Estimates, from a fitted model

For each compound: ML-estimated thermal conductivity [W/(m K)]; ML-estimated heat of formation [eV/atom]; ML-estimated melting point [K]; ML-estimated volume per atom [Å³]
CrCoSb | 6.3 -0.12 1413 16.17
Ca$_{1.004}$Mg$_{0.982}$Mn$_{0.0009}$Fe$_{0.011}$Sn$_{0.0021}$C$_2$O$_6$ | 5.6 -2.38 1315 10.61
BiI$_{0.5}$Br$_{0.5}$ | 0.66 -0.41 639 36.1
Te4CrAs2O2F12 | 0.86 -1.91 606 17.76
HoCSbSe$_2$ | 2.53 -0.73 1267 23.4
Sr3AlP3 | 1.64 -1.21 1653 26.7
CaSi$_2$I$_{12}$O$_{11}$ | 1.07 -1.07 639 26.7
AgScTe$_2$ | 1.00 -0.92 1322 26.8
SrMgBi$_2$ | 14.6 -0.68 1070 31.8
Cs$_2$Ti$_3$AgBiBr$_{18}$ | 0.318 -1.29 676 33.0
Sr5MnTe6 | 1.64 -1.69 1616 34.9
Dy$_{14}$Y$_2$Ho$_2$O$_{27}$ | 4.24 -3.88 2470 14.88
Cs$_2$YbLuF$_8$ | 1.68 -3.90 1305 18.30
CuZr$_{0.95}$Ti$_{0.05}$Se$_3$ | 1.18 -1.03 1275 22.6
Zr$_{1.12}$Ir$_{0.98}$S$_{0.72}$Sb$_{0.18}$ | 5.4 -1.18 2083 17.54
CuH$_{18}$I$_2$O$_9$ | 1.39 -0.90 477 10.77
Rb$_6$GaSb$_3$ | 0.59 -0.54 886 40.9
CuInSCl$_2$ | 1.26 -0.90 821 22.7
Sr0.86Ba0.14SnO3 | 3.37 -2.61 2095 13.24
Ca4GdIn3O10 | 2.13 -2.78 1962 13.88
Zr0.4Ti0.6CoSb | 13.0 -0.70 1747 17.64
ZrPbAg2O4 | 1.50 -1.70 1382 15.62
Lu$_3$Sc$_5$O$_{12}$ | 6.2 -3.94 2538 12.25
Al8 Dy1 Pt4 | 21.8 -0.91 1737 16.26
SrZn$_3$Cr$_6$S$_{13}$ | 2.92 -1.07 1637 18.48
Ba$_3$Sc$_2$Ag$_8$Se$_{10}$ | 0.399 -1.11 1371 24.7
YbCd$_2$Bi$_2$ | 1.95 -0.39 878 29.5
KSbSe$_2$O | 0.95 -0.94 758 26.6
Al3S4 [C2/m] | 3.01 -1.28 1281 18.01
MgBeSn2P4 | 6.4 -0.32 1212 22.1
Dy1 K1 O2 | 5.1 -3.08 2223 16.14
Rb0.96Cs0.04I | 1.64 -1.71 891 49.6